Mg3InV16O36 (I4), neutral Mg vacancy, Mg-rich by ML-r²SCAN+U -> formation energy 5.5 eV
intermetallic Ca₂MgNi₂ (Immm) by ML-DFT (r2SCAN) -> shear modulus 26 GPa